sodium bismuth selenide NaBiSe2 in R-3m by ML-r2SCAN+rVV10 and r2SCAN => h⁺ polaron eff. mass 2.19 m_e
MgSnAsP in I212121 by ML-r2SCAN+rVV10 and r2SCAN => h⁺ polaron eff. mass 0.358 m_e
TlIn3Cr2O8(OH)6 in P-1 by ML-r2SCAN meta-GGA => h⁺ polaron eff. mass 8.1 m_e
nickel scandium aluminum selenide Ni2ScAlSe5 in Cmc21 by ML-r2SCAN+rVV10 and r2SCAN => h⁺ polaron eff. mass 1.28 m_e
Ag2CdZrSeO3 in Cm by ML-r2SCAN+rVV10 and r2SCAN => h⁺ polaron eff. mass 1.86 m_e
strontium yttrium scandium telluride SrYScTe4 in P2/m by ML-r2SCAN+rVV10 and r2SCAN => h⁺ polaron eff. mass 0.41 m_e
ZnSc4As2O12 in I4/m by ML-r2SCAN meta-GGA => h⁺ polaron eff. mass 6.8 m_e
molybdenum diphosphide (MoP2) in P21/c by ML-r2SCAN meta-GGA => h⁺ polaron eff. mass 0.55 m_e
MgCdHg2S4 in C2221 by ML-r2SCAN+rVV10 and r2SCAN => h⁺ polaron eff. mass 1.05 m_e
CaBiS2F in P4/nmm by ML-r2SCAN+rVV10 and r2SCAN => h⁺ polaron eff. mass 0.46 m_e
Y3TaTe10Au6 in Pm by ML-r2SCAN meta-GGA => h⁺ polaron eff. mass 0.58 m_e
yttrium molybdenum oxide Y6Mo5O16 in P-43m by ML-r2SCAN meta-GGA => h⁺ polaron eff. mass 6.7 m_e
potassium lead hafnium sulfide K2PbHfS4 in C2/c by ML-r2SCAN+rVV10 and r2SCAN => h⁺ polaron eff. mass 1.10 m_e
Ge2SnS6 in C2/c by ML-r2SCAN+rVV10 and r2SCAN => h⁺ polaron eff. mass 1.70 m_e
AgB3P2Se2 in P-4m2 by ML-r2SCAN+rVV10 and r2SCAN => h⁺ polaron eff. mass 0.58 m_e
silver magnesium aluminum sulfide AgMg2AlS4 in P63mc by ML-r2SCAN meta-GGA => h⁺ polaron eff. mass 3.8 m_e